Surrogate-model predictions

According to surrogate DFT-HSE06, the (Ag_Hf–Nb_Hf) defect complex in baddeleyite-type HfO2 (remark: shallow levels aren't counted) has a (+/0) thermodynamic transition level above the valence band edge of 0.69 eV. According to surrogate DFT-HSE06, the (F_O–Li_i) defect complex in alpha-quartz SiO2 (P3_221) (remark: shallow levels aren't counted) has a (0/2-) thermodynamic transition level above the valence band edge of 7.66 eV. At the ML-estimated DFT-HSE06 level, the (Co_i–Cr_i) defect complex in corundum (Al2O3) (remark: shallow levels aren't counted) shows a (-/2-) thermodynamic transition level above the valence band edge of 7.96 eV. According to estimated DFT-HSE06, the (Au_C–Li_Si) defect complex in 4H-SiC (P6_3mc) (remark: shallow levels aren't counted) has a (-/2-) thermodynamic transition level above the valence band edge of 1.88 eV. At the ML-estimated DFT-HSE06 level, the (C_O–Se_O) defect complex in zincite (ZnO) (remark: shallow levels aren't counted) shows a (+/0) thermodynamic transition level above the valence band edge of 1.04 eV. At the ML-estimated DFT-HSE06 level, the (Nb_Zr–Cu_i) defect complex in m-ZrO2 (remark: shallow levels aren't counted) shows a (3+/2+) thermodynamic transition level above the valence band edge of 2.09 eV. At the ML-predicted DFT-HSE06 level, Ta on Mo's site next to Ti on Mo's site in 2H-MoS2 (P63/mmc) (remark: shallow levels aren't counted) shows a (-/2-) thermodynamic transition level above the valence band edge of 0.61 eV. According to surrogate DFT-HSE06, the (Ga_In–Na_In) defect complex in bixbyite In2O3 (remark: shallow levels aren't counted) has a (+/0) thermodynamic transition level above the valence band edge of 0.47 eV. According to ML-DFT-HSE06, Mg on Ga's site next to Mo on Ga's site in wurtzite GaN (P63mc) (remark: shallow levels aren't counted) has a (2+/+) thermodynamic transition level above the valence band edge of 1.23 eV. According to ML-DFT-HSE06, I on O's site next to Sn on Ga's site in β-Ga2O3 (C2/m) (remark: shallow levels aren't counted) has a (3+/2+) thermodynamic transition level above the valence band edge of 0.21 eV. At the estimated DFT-HSE06 level, Hf on Ti's site next to P on Ti's site in tetragonal SrTiO3 (I4/mcm) (remark: shallow levels aren't counted) shows a (+/-) thermodynamic transition level above the valence band edge of 3.28 eV. According to ML-DFT-HSE06, a vacancy of Ge next to interstitial Fe in diamond-cubic Ge (Fd-3m) (remark: shallow levels aren't counted) has a (-/2-) thermodynamic transition level above the valence band edge of 0.51 eV. According to ML-DFT-HSE06, the (Cu_i–N_i) defect complex in Si-I (remark: shallow levels aren't counted) has a (+/0) thermodynamic transition level above the valence band edge of 0.14 eV. According to estimated DFT-HSE06, the (Cl_O–O_i) defect complex in hexagonal La2O3 (P-3m1) (remark: shallow levels aren't counted) has a (2-/3-) thermodynamic transition level above the valence band edge of 5.22 eV. At the ML-DFT-HSE06 level, C on O's site next to a vacancy of Y in cubic Y2O3 (Ia-3) (remark: shallow levels aren't counted) shows a (-/3-) thermodynamic transition level above the valence band edge of 4.48 eV. At the ML-predicted DFT-HSE06 level, F on O's site next to K on Mg's site in MgO (Fm-3m) (remark: shallow levels aren't counted) shows a (+/0) thermodynamic transition level above the valence band edge of 0.39 eV.